Estimates, from a fitted model

Table. ML-estimated formation enthalpy [eV/atom].
B4.222Sb0.25N0.75: -0.27
rhombohedral CsYbO2 (R-3m, rhombohedral): -2.93
YBrO: -3.31
trigonal BGe (P-3m1, trigonal): 0.04
Cr2SiO5: -2.64
CsPr6Ta3S2O21: -3.15
Be4Li13: 0.07
GdZr7P7: -1.51
H2MoO4: -1.53
Yb5Al3: -0.35
ZrRuO4: -2.44
HoGe6Te8: -0.37
HoOBr: -3.29
Mg2PCl: -1.38
orthorhombic Ni2Sn (Pnma, orthorhombic): -0.23
Rb2Tl3Pb2Br11: -1.15
MgC6: 0.11
Yb3Ta4BW: -0.14
Si3Al2O9: -3.24
Hf0.03Zr0.97S0.9: -1.72
Au3N: 0.48
cubic AlSi (F-43m, cubic): 0.02
La2Sb4Rh3: -0.95
Ta2Au: -0.10